{"compound": "Sr2RhPt3Sb4", "space_group": "P-4m2", "method": "ML-DFT (r2SCAN)", "unscreened plasma energy of free electrons [eV]": 4.0}
{"compound": "Sn3AuMg", "space_group": "#2", "method": "ML-DFT (r2SCAN)", "unscreened plasma energy of free electrons [eV]": 5.4}
{"compound": "Cr2ScTe4", "space_group": "#12", "method": "ML-r²SCAN+rVV10", "unscreened plasma energy of free electrons [eV]": 1.9}
{"compound": "Au2AgGa2Sr2Ba", "space_group": "#166", "method": "ML-DFT (r2SCAN)", "unscreened plasma energy of free electrons [eV]": 3.6}
{"compound": "PdPt6Se2", "space_group": "#225", "method": "ML-DFT (r2SCAN)", "unscreened plasma energy of free electrons [eV]": 3.7}
{"compound": "Ag4Ni9Cu3O4", "space_group": "#12", "method": "ML-DFT (r2SCAN)", "unscreened plasma energy of free electrons [eV]": 2.5}
{"compound": "Hf6Zr3Nb2", "space_group": "P4/m", "method": "ML-DFT (r2SCAN)", "unscreened plasma energy of free electrons [eV]": 3.8}
{"compound": "NiCa2Y", "space_group": "#5", "method": "ML-r²SCAN+rVV10", "unscreened plasma energy of free electrons [eV]": 2.2}
{"compound": "Al5Fe4Si", "space_group": "#12", "method": "ML-DFT (r2SCAN)", "unscreened plasma energy of free electrons [eV]": 2.5}
{"compound": "BaTaTe3", "space_group": "I4cm", "method": "ML-DFT (r2SCAN)", "unscreened plasma energy of free electrons [eV]": 2.3}
{"compound": "Sn4NiZn", "space_group": "#166", "method": "ML-DFT (r2SCAN)", "unscreened plasma energy of free electrons [eV]": 6.2}
{"compound": "MnTa4", "space_group": "Cm", "method": "ML-DFT (r2SCAN)", "unscreened plasma energy of free electrons [eV]": 4.7}